Learned estimates of DFT results for known or invented materials (not first-principles results)

Calculations on the Cr–Zr antisite pair in ZrCr2Ag2Se6 in P-31m (charge: 0) with ML-DFT (r2SCAN) yield an energy to exchange two nearby atoms of 0.18 eV.

Calculations on N and O on each other's sites in Sr(NO3)2 in Pa-3 (charge: 0) with ML-DFT (r2SCAN) yield an energy to exchange two nearby atoms of 6.30 eV.

Calculations on a film of amorphous B0.9Dy0.1O1.29N0.14 on 4H-SiC with ML-r²SCAN with hybrid band edges (remark: a learned potential made the glass; this method failed a lab check; 4f levels left out) yield an electron barrier of 2.91 eV.

Calculations on a neutral Rh vacancy in Ru3Rh5 in R-3m (Rh-rich) with ML-r²SCAN+rVV10 yield a defect formation energy of 2.17 eV.

Calculations on ScCdNaF6 in P42nm with ML-DFT (r2SCAN) yield a bulk modulus of 67 GPa.

With ML-r²SCAN+rVV10, we obtain for amorphous 78.2Al2O3·18.2SiO2·3.6B2O3 (remark: a learned potential made the glass) a Young's modulus of 148 GPa.

With ML-r²SCAN+U, we obtain for Fe2Cu20O13 in R-3m (remark: without LO-TO splitting) a top optical phonon of 729 cm-1.

Calculations on aluminum metaphosphate (AlP3O9) in P21/c with ML-hybrid DFT (HSE06) yield an electronic permittivity of 2.35.

Calculations on La2CsCl8 in Cmmm with ML-r²SCAN+rVV10 yield a bulk modulus of 23.4 GPa.

With ML-DFT (r2SCAN), we obtain for MgCu5Se2SO3 in Cc a shear modulus of 23.0 GPa.

With ML-r²SCAN+U+rVV10, we obtain for Ti3BrCl7 in Cm an energy of formation of -1.80 eV/atom.

Calculations on a-Sb48S52 with ML-r²SCAN with HSE06's shift (remark: a learned potential made the glass; this method failed a lab check) yield an estimated Tauc gap of 1.23 eV.

With ML-r²SCAN+rVV10, we obtain for amorphous Si81Zr19 oxynitride with 35% N (remark: a learned potential made the glass) a formation energy of -2.33 eV/atom.

With ML-DFT (r2SCAN), we obtain for amorphous Fe91Al9 (remark: a learned potential made the glass) a density of 7.22 g/cm³.

With an ML model of a learned potential, we obtain for a-Te0.42Y0.42Sc0.12Ti0.04O1.346N0.256 a density of 4.89 g/cm³.

Calculations on a (001)-oriented chalcopyrite magnesium germanium phosphide surface with ML-RPBE yield an adsorption energy of CH3 by RPBE of 0.40 eV.